# Machine-learning estimates for possibly hypothetical materials (not calculations)

According to ML-r²SCAN, Sc$_{2}$ZnAl$_{3}$ (space group R$\bar{3}$m, rhombohedral) has a formation energy per atom of -0.51 eV per atom.